crystal	functional	remark	W_sep [J/m^2]
Al(111) coating on ZrO2(101) (tetragonal zirconia type)	ML-r2SCAN+rVV10	this method failed a lab check	1.11
Au(111) on SnO2(101) (rutile structure)	ML-r2SCAN+rVV10	this method failed a lab check	1.09